Neural-network predictions

compound & space group & method & predicted band gap [eV] \\
\hline
Ba$_{2}$CaSn$_{2}$N$_{2}$ & P2$_{1}$/m & ML-r²SCAN & 0.0 \\
Ba$_{2}$GaTe$_{4}$ & P2$_{1}$/m & ML-r2SCAN+rVV10 & 0.0 \\
GaSn$_{2}$NbO$_{6}$ & P$\bar{1}$ & ML-r2SCANh & 2.4 \\
Ag4NiFeSc4O10 & C2/c, #15 & ML-r2SCAN+U & 1.8 \\
LaTaAlC & P2$_{1}$/m & ML-r²SCAN & 0.0 \\
TlGeVBr$_{6}$ & P312 & ML-r2SCAN+U+rVV10 & 0.5 \\
RhZr$_{2}$Te$_{6}$ & P$\bar{3}$m1 & ML-r²SCAN & 0.0 \\
LaTiN$_{2}$ & P4/nmm & ML-r2SCAN+rVV10 & 0.0 \\
Sr$_{3}$As$_{2}$Si$_{2}$ & Immm & ML-r²SCAN & 0.0 \\
Sr$_{2}$GaRu$_{2}$VO$_{10}$ & P1 & ML-r2SCAN+D4 & 0.3 \\
ZnP$_{3}$Hg$_{6}$ & P6$_{3}$22 & ML-r²SCAN & 0.0 \\
Be$_{3}$RuO$_{5}$ & Cmme & ML-r2SCAN+U & 0.8 \\